Compound; Space group; Case; Method; Remark; Result
GeLi₂S₃; Cc; -; ML-r2SCAN; -; high-frequency dielectric constant 4.40
B₅Sc₂Ta; Pmna; -; ML-r2SCAN; -; estimated VBM–CBM gap 0.00 eV
Sb2O3; R-3c; -; ML-r²SCANh; without LO-TO splitting; ω_max(Γ) 707 cm⁻¹
Cs₂F₁₀OSb₂; P2/c; temperature: 300 K; ML-r2SCAN; -; lattice thermal conductivity κ_pure of isotopically pure material 0.49 W m-1 K-1
Ba₂Se₅ZnZr; Cmc2₁; (010) face; ML-r2SCAN; -; valence band maximum below the vacuum level 5.37 eV
Na3BO3; Cmcm; Ni on Na's site; ML-HSE06; further charges may be stable; (−1/0) acceptor level above the valence band 4.63 eV
ScAu; Cmcm; (130) surface; ML-r²SCAN+rVV10; -; surface energy 1.47 J m⁻²
melt-quenched amorphous silicon scandium tantalum oxide (Sc/(Si+Sc+Ta) = 0.35, Ta/(Si+Sc+Ta) = 0.05); -; -; ML-r2SCAN; a learned potential made the glass; estimated gap with tail states 4.23 eV
Au₂SnSrTe₄; C222₁; -; ML-r²SCAN and r²SCAN+rVV10; -; high-frequency dielectric constant 10.7
C₅LiNiTh₃; C2/m; (10-1) face; an ML model of the study of adsorption in HSE06 (starting from r²SCAN's structures); -; Ead of S using HSE06 -2.61 eV
Mo₂NaO₈Y; P2/c; (100) face, from the bulk band edges; ML-HSE06; -; valence band maximum below the vacuum level 7.55 eV
AgLiSe₃Te; P2₁/m; Ag-site vacancy; ML-HSE06; further charges may be stable; (−1/0) acceptor level above the valence band 0.04 eV
amorphous Si44B35La21 oxynitride with 42% N; -; -; ML-r2SCAN; a learned potential made the glass; dielectric constant κ (static) 10.1
melt-quenched amorphous As-Se-Te-Sb (27 at.% Se, 19 at.% Te and 8 at.% Sb, balance As); -; -; ML-HSE06; a learned potential made the glass; estimated Eg (without band tails) 1.67 eV
MoSe₂ monolayer/In(101); -; -; ML-r²SCAN+rVV10 with HSE06 band edges; this method failed a lab check; Schottky barrier height for electrons 0.41 eV
melt-quenched amorphous indium tin silicon tungsten oxide (Sn/(In+Sn+Si+W) = 0.29, Si/(In+Sn+Si+W) = 0.07, W/(In+Sn+Si+W) = 0.05); -; -; ML-r²SCAN with HSE06's shift; "a learned potential made the glass; this method failed a lab check"; estimated Tauc optical gap 2.67 eV